Machine-learning estimates, not calculations

compound & case & theory & remark & result \\
\hline
Hf0.5Zr0.5O2 in hafnia's polar orthorhombic form, with Hf and Zr in alternate (001) planes & strontium atom occupying a hafnium site beside carbon replacing an oxygen atom & surrogate HSE06 & - & binding energy evaluated at the conduction band's bottom -1.28 eV \\
4H-SiC & S_C-Cl_i pair & ML-estimated HSE06 & shallow levels aren't counted & transition level above valence band (0/-1) 2.91 eV \\